Surrogate-model predictions

I4/mcm Ir3Si(110) on P63/mmc Hf(0001)
functional: ML-r²SCAN+rVV10
work of separation per unit area: 6.62 J m-2

rhombohedral AlF3(10-14)/monoclinic In2Ge2O7(010) stack
functional: ML-r²SCAN+rVV10
work of separation per unit area: 1.29 J m-2

BeAl2O4(100) with a Tl(0001) overlayer
functional: ML-r²SCAN+rVV10
remark: this method failed a lab check: a work of adhesion's change between two substrates
interface separation energy: 0.89 J m-2

bcc Cr(110)/rhombohedral Sb2Te3(0001) stack
functional: ML-r²SCAN+rVV10
remark: this method failed a lab check: work of separation
work of separation per unit area: 1.52 J m-2

cubic VN(100)/defect chalcopyrite ZnAl2Se4(001) stack
functional: ML-r²SCAN+rVV10
remark: this method failed a lab check: work of separation
work of separation per unit area: 0.93 J m-2

cubic AlP(110)/rhombohedral AlF3(10-14) stack
functional: ML-r²SCAN+rVV10
work of separation per unit area: 1.16 J m-2

tetragonal TiAl(001)/tetragonal ZrAl3(001) stack
functional: ML-r²SCAN+rVV10
work of separation per unit area: 5.03 J m-2

Fm-3m CoSi2(110) on Fm-3m ThN(100)
functional: ML-r²SCAN+rVV10
work of separation per unit area: 2.62 J m-2

MAX-phase Ti2AlN(0001)/α-Cr2O3(0001) stack
functional: ML-r²SCAN+rVV10
remark: this method failed a lab check: work of separation
work of separation per unit area: 3.98 J m-2

cubic Nb3Sn(100)/hexagonal Nb2GaC(0001) stack
functional: ML-r²SCAN+rVV10
work of separation per unit area: 4.37 J m-2

rock-salt PaN(100)/pyrochlore Bi2Ir2O7(100) stack
functional: ML-r²SCAN+rVV10
work of separation per unit area: 4.37 J m-2

orthorhombic Ta3N5(001)/tetragonal ZnF2(101) stack
functional: ML-r²SCAN+rVV10
work of separation per unit area: 1.24 J m-2

cubic LaRh2(111)/rhombohedral Bi(0001) stack
functional: ML-r²SCAN+rVV10
work of separation per unit area: 2.06 J m-2

orthorhombic Co2Si(101)/fcc Cu(111) stack
functional: ML-r²SCAN+rVV10
work of separation per unit area: 3.71 J m-2

Fd-3m ScNi2(110) on R-3m BaSiF6(10-10)
functional: ML-r²SCAN+rVV10
remark: this method failed a lab check: work of separation
work of separation per unit area: 0.8 J m-2

fcc Ag(100)/tetragonal Ta2B(101) stack
functional: ML-r²SCAN+rVV10
work of separation per unit area: 2.95 J m-2

β-W(111)/A15 Nb3Au(111) stack
functional: ML-r²SCAN+rVV10
work of separation per unit area: 6.08 J m-2

Ta-ended Ta2N(0001) with a Sc(0001) overlayer
functional: ML-r²SCAN+rVV10
remark: this method has passed no lab check, and failed one on pairs that react
interface separation energy: 3.94 J m-2

tetragonal BiOI(001)/hexagonal InGaO3(0001) stack
functional: ML-r²SCAN+rVV10
work of separation per unit area: 0.2 J m-2

bcc Nb(110)/cubic Xe(110) stack
functional: ML-r²SCAN+rVV10
remark: this method failed a lab check: work of separation
work of separation per unit area: 0.2 J m-2

cubic TiN(100)/CrB-type TaB(010) stack
functional: ML-r²SCAN+rVV10
work of separation per unit area: 2.8 J m-2

delafossite PtCoO2(0001)/cubic Nb3Ge(111) stack
functional: ML-r²SCAN+rVV10
work of separation per unit area: 6 J m-2

orthorhombic MoO3(100)/rhombohedral Ag3AsSe3(11-20) stack
functional: ML-r²SCAN+rVV10
work of separation per unit area: 0.32 J m-2

bcc V(111)/orthorhombic Ba2ZnBi2(011) stack
functional: ML-r²SCAN+rVV10
remark: this method failed a lab check: work of separation
work of separation per unit area: 1.92 J m-2